All values below are estimates from a machine-learned model of what the named method would give, not calculations or measurements. Some random noise has been added.

The surrogate r2SCAN segregation energy (dopant energy at the best interface site minus that inside the semiconductor) for interstitial Au at the NbIr/Si(001) interface (remark: an idealized interface) is about -2.1 eV.
This section concerns Sb at a site normally held by Ge at the interface between ZrSi (FeB type) and Ge(001) (remark: an idealized interface), whose energy of segregation (dopant at the optimal interface site minus dopant in the semiconductor) in surrogate r2SCAN is -1.0 eV.
If surrogate r2SCAN is used for one Li atom in an interstitial position at the boundary between SiGe(001) and a film of amorphous SiO1.22N0.52 (remark: an idealized interface; a learned potential made the glass), the resulting best-site segregation energy is -3.24 eV.
For a system consisting of Ga at a site normally held by Ge at the interface between Hf5Si3 and Ge(111) (remark: an idealized interface), the surrogate r2SCAN bulk-to-interface segregation energy is -0.2 eV.
We consider the Co interstitial at the amorphous La0.6Al0.4O1.5/Ge(001) interface (remark: an idealized interface; a learned potential made the glass), for which the surrogate r2SCAN dopant segregation energy (best interface site relative to the semiconductor interior, negative if the interface is preferred) is -0.58 eV.
